Estimates, from a fitted model

Columns: ML-estimated average atomic volume [Å³]; ML-estimated coefficient of thermal expansion [10⁻⁶ K⁻¹]; ML-estimated modulus of compression [GPa]; ML-estimated melting point T_m [K]; ML-estimated Youngs modulus [GPa]
BaCdCl4: 28 21.3 28.6 940 29
Zn4RbN3: 14.3 17.7 85 1234 110
H16BaC3Li4Cl4O [P2_1/c, #14]: 11.8 31.5 16.5 516 22
FeTb3Ge2S8I3: 26 12.0 35.8 1244 44
Eu3IO4: 17.9 12.6 90 2002 100
Ag3Ga0.85Sb0.15S3: 21 13.8 40.6 979 28
FeH4S2NO8: 10.4 18.2 34.5 617 46
TaH5C2SeCl5: 17.7 27.1 10.4 450 15
Ag4Pr5P4O4Cl2: 18.8 13.9 83 1538 100
Ga2GeB2O6Br2: 17.2 9.9 36.3 1038 51
Sr4InSbO8: 14.6 10.8 117 2078 150
ScH1.91F0.01: 9.2 14.6 91 1454 160
NiCO7N11H14: 9.1 28.2 18.1 427 23
Mg3H4Ru2O9: 9.1 10.8 93 1236 130
PdCoSe3: 18.3 10.5 69 997 78
TiTe2O6: 14.4 12.1 38.5 1131 76